These calculated values have been blurred a little, so none is exact

At the approximate hybrid DFT (HSE06) level, Cu migration by the interstitial mechanism in BN (space group F-43m) (zinc-blende, charge +1) shows an E_mig for 3D diffusion of 0.31 eV. At the approximate hybrid DFT (HSE06) level, the La_Hf–S_O complex in monoclinic HfO₂ (remark: the host may rearrange around La_Hf–S_O(+3); a level of La_Hf–S_O may be missing) shows a (+3/+1) thermodynamic transition level above the valence band edge of 1.7 eV. At the approximate hybrid DFT (HSE06) level, the O_C–P_Si complex in 4H-SiC shows an Eb for O_C× + P_Si• ⇌ (O_C–P_Si)• (isolated defects minus complex) of 1.58 eV. At the approximate hybrid DFT (HSE06) level, Ga on Mg's site next to Li on Mg's site in MgO (space group Fm-3m) shows an Eb for Ga_Mg• + Li_Mg× ⇌ (Ga_Mg–Li_Mg)• (isolated defects minus complex) of -0.18 eV. At the approximate hybrid DFT (HSE06) level, the Hf_Si–Zr_Si complex in alpha-quartz SiO₂ shows an Eb for Fermi level at the conduction band minimum (isolated defects minus complex) of 0.32 eV. At the approximate hybrid DFT (HSE06) level, the Al_Ga–C_Ga complex in wurtzite GaN shows an Eb for Fermi level in the middle of the gap (isolated defects minus complex) of 0.06 eV. According to approximate hybrid DFT (HSE06), Cu on Ga's site next to interstitial Li in zinc-blende GaAs (space group F-43m) has an Eb for Cu_Ga′′ + Liᵢ• ⇌ (Cu_Ga–Liᵢ)′ (isolated defects minus complex) of 1.11 eV. At the approximate hybrid DFT (HSE06) level, the Li_Be–V_Be complex in α-BeO (remark: Li_Be–v_Be can rearrange into a lower defect) shows a (0/-1) thermodynamic transition level above the valence band edge of 1.36 eV. According to approximate hybrid DFT (HSE06), the Oᵢ–Oᵢ complex in cubic Y₂O₃ (space group Ia-3) has an Eb for Oᵢ× + Oᵢ× ⇌ (Oᵢ–Oᵢ)× (isolated defects minus complex) of 0.47 eV. According to approximate hybrid DFT (HSE06), the V_As–V_Ga complex in CuAu-I ordered In₀.₅Ga₀.₅As (an ordered alloy) (remark: v_Ga can rearrange into a lower defect) has an Eb for Fermi level in the middle of the gap (isolated defects minus complex) of 1.8 eV. According to approximate DFT (r2SCAN), Mn interstitial migration in wurtzite AlN (q=+2, unpaired electrons: 5) has a migration barrier in the (0 0 1) plane of 1.03 eV. At the approximate hybrid DFT (HSE06) level, N on O's site next to Zn on Al's site in alpha-Al2O3 (space group R-3c) shows a (+2/0) thermodynamic transition level above the valence band edge of 1.31 eV. At the approximate hybrid DFT (HSE06) level, the N_O–Sn_In complex in bixbyite In₂O₃ (space group Ia-3) (remark: the host may rearrange around N_O–Sn_In(+3)) shows a (+3/+2) thermodynamic transition level above the valence band edge of 1.35 eV. At the approximate hybrid DFT (HSE06) level, the B_Si–Cuᵢ complex in Si-I shows an Eb for B_Si′ + Cuᵢ• ⇌ (B_Si–Cuᵢ)× (isolated defects minus complex) of -0.05 eV. At the approximate hybrid DFT (HSE06) level, F interstitial migration in hexagonal La₂O₃ (q=-1) shows a migration barrier in the (0 0 1) plane of 0.81 eV. According to approximate hybrid DFT (HSE06), the V_Zn–V_Zn complex in cubic ZnS (remark: v_Zn–v_Zn(-4) is lower with its parts further apart; v_Zn–v_Zn(-4) may not be converged; v_Zn–v_Zn can rearrange into a lower defect) has a (-3/-4) thermodynamic transition level above the valence band edge of 2.98 eV. At the approximate hybrid DFT (HSE06) level, the N_O–Liᵢ complex in zincite (ZnO) shows a (+1/0) thermodynamic transition level above the valence band edge of 0 eV. At the approximate hybrid DFT (HSE06) level, the Ca_Ga–Gaᵢ complex in β-Ga₂O₃ (space group C2/m) shows an Eb for Ca_Ga′ + Gaᵢ••• ⇌ (Ca_Ga–Gaᵢ)•• (isolated defects minus complex) of 1.02 eV. At the approximate hybrid DFT (HSE06) level, the B_C–Sn_C complex in cubic diamond (C) shows an Eb for B_C′ + Sn_C× + h⁺ ⇌ (B_C–Sn_C)× (isolated defects minus complex) of 1.63 eV. According to approximate hybrid DFT (HSE06), the N_O–Na_Sn complex in romarchite (SnO) has an Eb for Fermi level in the middle of the gap (isolated defects minus complex) of -0.71 eV. At the approximate hybrid DFT (HSE06) level, Mg on Zr's site next to Sr on Zr's site in monoclinic ZrO2 (space group P21/c) (remark: the host may rearrange around Mg_Zr–Sr_Zr(0); the host may rearrange around Mg_Zr–Sr_Zr(-2)) shows a (0/-2) thermodynamic transition level below the conduction band edge of 4.04 eV. According to approximate hybrid DFT (HSE06), the F_O–V_Ti complex in rutile TiO₂ (space group P4₂/mnm) (remark: sensitive to the host's soft mode; the host may rearrange around F_O–v_Ti(+1); F_O–v_Ti can rearrange into a lower defect; the host may rearrange around v_Ti(0)) has an Eb for F_O• + V_Ti× ⇌ (F_O–V_Ti)• (isolated defects minus complex) of 0.54 eV. According to approximate DFT (r2SCAN), V_Ga-mediated Ge_Ga diffusion in zinc-blende GaSb (q=-2) has an E_mig for 3D diffusion of 1.88 eV. According to approximate hybrid DFT (HSE06), the Li_Zn–N_Se complex in zinc-blende ZnSe has a (-1/-2) thermodynamic transition level above the valence band edge of 1.27 eV. At the approximate hybrid DFT (HSE06) level, the N_O–V_O complex in sinoite (Si₂N₂O) shows a (+2/+1) thermodynamic transition level above the valence band edge of 0.47 eV. At the approximate hybrid DFT (HSE06) level, the N_S–V_S complex in 2H-WS₂ shows a (0/-1) thermodynamic transition level below the conduction band edge of 1.86 eV. At the approximate hybrid DFT (HSE06) level, B on Ge's site next to a vacancy of Si in zinc-blende SiGe (space group F-43m) (an ordered alloy) shows a (0/-1) thermodynamic transition level above the valence band edge of 0.74 eV. At the approximate hybrid DFT (HSE06) level, the P_Si–V_Hf complex in HfSiO₄ (space group I4₁/amd) (remark: the host may rearrange around P_Si–v_Hf(+2); the host may rearrange around P_Si–v_Hf(+1); P_Si–v_Hf can rearrange into a lower defect) shows a (+2/+1) thermodynamic transition level above the valence band edge of 1.02 eV. At the approximate hybrid DFT (HSE06) level, the Be_In–Be_In complex in zinc-blende InP (space group F-43m) (remark: the host may rearrange around Be_In–Be_In(0)) shows a (0/-2) thermodynamic transition level above the valence band edge of 0.74 eV. According to approximate hybrid DFT (HSE06), Ga on Ge's site next to interstitial Li in diamond-cubic Ge (space group Fd-3m) has an Eb for Ga_Ge′ + Liᵢ• ⇌ (Ga_Ge–Liᵢ)× (isolated defects minus complex) of 0.62 eV.